Estimates, from a fitted model

Each compound, then its ML-estimated enthalpy of formation from the elements [eV/atom]
GaAl0.1Ni4.9 = -0.24
HfCdRbF7 = -3.39
GeCl2 = -0.91
TeBr4 = -0.39
BeSeO4 = -1.54
HoLi2 = 0.02
MnFO3 = -1.21
Cd2Ga2Te5 = -0.47